{"formula": "Ge₁₂S₁₂Sb₃₂Se₄₄ glass", "xc": "ML-r2SCAN+rVV10", "remark": "a learned potential made the glass", "ΔE_form [eV per atom]": -0.2}
{"formula": "ZrYOxNy glass (Zr:Y = 66:34, O:N = 84:16)", "xc": "ML-r2SCAN+rVV10", "remark": "a learned potential made the glass", "ΔE_form [eV per atom]": -3.4}
{"formula": "glassy Fe₇₆Ge₄Ta₂₀", "xc": "ML-DFT-r2SCAN", "remark": "a learned potential made the glass", "ΔE_form [eV per atom]": 0.1}
{"formula": "amorphous Sb36Te55Se9", "xc": "ML-r2SCAN+rVV10", "remark": "a learned potential made the glass", "ΔE_form [eV per atom]": 0.0}
{"formula": "Ti₀.₈₈Te₀.₁₂O₂ glass", "xc": "ML-r2SCAN+rVV10", "remark": "a learned potential made the glass", "ΔE_form [eV per atom]": -3.0}
{"formula": "amorphous Ta53Hf34La13 oxide", "xc": "ML-r2SCAN+rVV10", "remark": "a learned potential made the glass", "ΔE_form [eV per atom]": -3.4}
{"formula": "Hf₀.₄₃Ga₀.₄₁In₀.₁₆O₁.₇₁₅ glass", "xc": "ML-r2SCAN+rVV10", "remark": "a learned potential made the glass", "ΔE_form [eV per atom]": -2.8}
{"formula": "glassy B₁₅Co₁₇Fe₅₆Hf₁₂", "xc": "ML-DFT-r2SCAN", "remark": "a learned potential made the glass", "ΔE_form [eV per atom]": 0.0}
{"formula": "amorphous Hf42Y26Zr19Si13 oxynitride with 35% N", "xc": "ML-r2SCAN+rVV10", "remark": "a learned potential made the glass", "ΔE_form [eV per atom]": -2.9}
{"formula": "SiAlZrOxNy glass (Si:Al:Zr = 60:27:13, O:N = 50:50)", "xc": "ML-r2SCAN+rVV10", "remark": "a learned potential made the glass", "ΔE_form [eV per atom]": -2.1}
{"formula": "amorphous Al32Zn32Sn20In16 oxide", "xc": "ML-r2SCAN+rVV10", "remark": "a learned potential made the glass", "ΔE_form [eV per atom]": -2.2}
{"formula": "N–H glass (96 at.% N and 4 at.% H, density 2.230 g/cm³)", "xc": "ML-r2SCAN+rVV10", "remark": "a learned potential made the glass", "ΔE_form [eV per atom]": 0.0}
{"formula": "N₂₄Si₃₆W₄₀ glass (density 2.302 g/cm³)", "xc": "ML-r2SCAN+rVV10", "remark": "a learned potential made the glass", "ΔE_form [eV per atom]": 0.0}
{"formula": "Ta₀.₄₁Hf₀.₄Si₀.₁₉O₂.₂₀₅ glass", "xc": "ML-r2SCAN+rVV10", "remark": "a learned potential made the glass", "ΔE_form [eV per atom]": -3.3}
{"formula": "B–N–H glass (84 at.% B, 6 at.% N and 10 at.% H, density 2.025 g/cm³)", "xc": "ML-r2SCAN+rVV10", "remark": "a learned potential made the glass", "ΔE_form [eV per atom]": 0.1}
{"formula": "Si–C–H glass (27 at.% Si, 36 at.% C and 37 at.% H, density 2.361 g/cm³)", "xc": "ML-r2SCAN+rVV10", "remark": "a learned potential made the glass", "ΔE_form [eV per atom]": 0.0}
{"formula": "glassy B₂₇Fe₃₂Ni₂₆Zr₁₅", "xc": "ML-DFT-r2SCAN", "remark": "a learned potential made the glass", "ΔE_form [eV per atom]": -0.2}
{"formula": "amorphous Si48Sn9Te28Se15", "xc": "ML-r2SCAN+rVV10", "remark": "a learned potential made the glass", "ΔE_form [eV per atom]": 0.0}
{"formula": "Ge₉In₁₃Sb₁₂Se₆₆ glass", "xc": "ML-r2SCAN+rVV10", "remark": "a learned potential made the glass", "ΔE_form [eV per atom]": -0.3}
{"formula": "amorphous Co54La46 oxide", "xc": "ML-r2SCAN+rVV10", "remark": "a learned potential made the glass", "ΔE_form [eV per atom]": -2.7}
{"formula": "As₂₅S₂₆Se₄₃Si₆ glass", "xc": "ML-r2SCAN+rVV10", "remark": "a learned potential made the glass", "ΔE_form [eV per atom]": -0.1}
{"formula": "amorphous Fe83Si11Nb6", "xc": "ML-DFT-r2SCAN", "remark": "a learned potential made the glass", "ΔE_form [eV per atom]": 0.0}
{"formula": "As₂₄Ge₁₆Te₆₀ glass", "xc": "ML-r2SCAN+rVV10", "remark": "a learned potential made the glass", "ΔE_form [eV per atom]": 0.1}
{"formula": "amorphous Hf75Ge18Si7 oxide", "xc": "ML-r2SCAN+rVV10", "remark": "a learned potential made the glass", "ΔE_form [eV per atom]": -3.3}